Output of a DFT surrogate for real and hypothetical materials (not calculations).

Task: estimate the ML-r²SCAN result for K$_{3}$GaO$_{3}$ (C2/m, No. 12).
Answer: G-modulus 18 GPa